# Output of a DFT surrogate for materials that may not exist

[ML-r2SCAN] Sr3Ni6P4As2 (space group No. 71): largest intraband plasma frequency = 4.71 eV
[ML-r2SCAN] NiRh5Al6 (space group No. 71): largest intraband plasma frequency = 4.77 eV
[ML-r2SCAN] Ta2Mn4V4Bi15As15 (space group No. 123): largest intraband plasma frequency = 3.22 eV
[ML-r2SCAN] Y4Pd2MgAg (space group No. 166): largest intraband plasma frequency = 4.13 eV
[ML-r2SCAN] Ca3Ag8Pd2Au (space group Pc): largest intraband plasma frequency = 4.80 eV
[ML-r2SCAN] InIr5 (space group Cm): largest intraband plasma frequency = 5.19 eV
[ML-r2SCAN] CaNi5P3 (space group No. 63): largest intraband plasma frequency = 2.97 eV
[ML-r2SCAN] K3LiCa2F9 (space group No. 164): largest intraband plasma frequency = 0.51 eV
[ML-r2SCAN] Ca8Ti6Fe3Te2S (space group No. 1): largest intraband plasma frequency = 1.88 eV
[ML-r2SCAN] AcCrSe (space group P4/nmm): largest intraband plasma frequency = 2.26 eV
[ML-r2SCAN] Mn4Sb3As (space group P-6m2): largest intraband plasma frequency = 4.38 eV
[ML-r2SCAN] Zr2BeCoI (space group P4/mmm): largest intraband plasma frequency = 2.29 eV
[ML-r2SCAN] SrCa6Sn4 (space group No. 174): largest intraband plasma frequency = 1.44 eV
[ML-r2SCAN] Mn5Pd (space group No. 65): largest intraband plasma frequency = 4.23 eV
[ML-r2SCAN] Y5VIn4 (space group No. 123): largest intraband plasma frequency = 3.03 eV
[ML-r2SCAN] Sr3RhMg3Sn2 (space group No. 99): largest intraband plasma frequency = 3.25 eV